Learned estimates of DFT results (not calculations):

| Compound | Functional | Remark | Electron barrier from the first layer into the second [eV] |
|---|---|---|---|
| GaAs0.25Sb0.75/MgSe0.75Te0.25 on Zn0.5Cd0.5Te(001) | ML-HSE06 + spin-orbit coupling | this method failed a lab check | 0.81 |
| SrSnO₃–K₀.₅Na₀.₅Ta₀.₂₅Nb₀.₇₅O₃ heterointerface on SrTiO₃(001) | an ML model of a dielectric-dependent hybrid + spin-orbit coupling | this method failed a lab check | -0.92 |